SrV2F6 (P-31m, no. 162) by ML-r2SCAN+U → shear modulus 22 GPa
(103) AcCoBi2 surface (I4/mmm, no. 139) by ML-r2SCAN+rVV10 → surface energy 0.8 J/m2
LaZn2TaN4 (P3121, no. 152) by ML-DFT-r2SCAN → electronic permittivity by r2SCAN 6.8
TiCo3 contact to GaN(000-1) by ML-r2SCAN with HSE06 band edges (remark: this method failed a lab check) → electron barrier 0.8 eV
monolayer WSi2N4 on TaC(100) by ML-r2SCAN+rVV10 with HSE06 band edges (remark: this method failed a lab check) → electron barrier 0.4 eV
Cd2ScTi2NbO10 (Pbcm, no. 57) by ML-DFT-r2SCAN → estimated band gap 2.9 eV
BiIBr2 (R-3m, no. 166) by ML-r2SCAN+rVV10 → hole mass 2.0 m_e
In0.5Ga0.5As/MgS, pseudomorphic on InP(001) by ML-HSE06 + spin-orbit coupling (remark: this method failed a lab check) → hole barrier from the first layer into the second 2.2 eV
Sc6BiU2S3 (C2/m, no. 12) by ML-DFT-r2SCAN → shear modulus 43 GPa
Pt3Sn on O-terminated diamond(111) by ML-r2SCAN with HSE06 band edges (remark: this method failed a lab check) → electron barrier 3.7 eV
Ni2B contact to ZnTe(110) by ML-DFT-r2SCAN → interface energy 1.5 J/m²
a-SiO2-SrO-TiO2 (molar ratio 55:38:7) by an ML model of a learned potential → density 3.3 g/cm³
(121) LaZn12Pt2 surface (I4/m, no. 87) by ML-DFT-r2SCAN → work function 4.1 eV
a-Si0.83Ge0.17O1.33N0.44 by ML-r2SCAN+rVV10 (remark: a learned potential made the glass) → Young's modulus 98 GPa
MgBe2ZnS4 (Amm2) by ML-DFT-r2SCAN → static dielectric constant 8
BaYCuSe3 (P21/m) by ML-r2SCAN and r2SCAN+rVV10 → static dielectric constant 13